Surrogate-model predictions

When a native Hf interstitial adjacent to interstitial Fe in baddeleyite-type HfO2 is calculated with ML-DFT-HSE06, the binding energy (positive if they attract) (Fe_i(0) + Hf_i(-1) → Fe_i–Hf_i(-1)) is 0.97 eV.
We ran ML-estimated DFT-HSE06 on interstitial Na adjacent to interstitial H in diamond cubic Si (Fd-3m) and found that its binding energy (positive if they attract) (H_i(-1) + Na_i(+1) → H_i–Na_i(0)) is 1 eV.
When interstitial F adjacent to a Sn atom occupying a Ga lattice site in wurtzite GaN (P6_3mc) is calculated with ML-estimated DFT-HSE06, the binding energy (positive if they attract) (between neutral defects) is 3.14 eV.
When a S atom occupying a C lattice site adjacent to a K atom occupying a C lattice site in 4H-SiC (P6_3mc) is calculated with ML-predicted DFT-HSE06, the binding energy (positive if they attract) (between neutral defects) is 3.61 eV.
When interstitial Na adjacent to a Fe atom occupying an Al lattice site in α-Al2O3 is calculated with estimated DFT-HSE06, the binding energy (positive if they attract) (Fe_Al(+2) + Na_i(+1) → Fe_Al–Na_i(+3)) is -0.76 eV.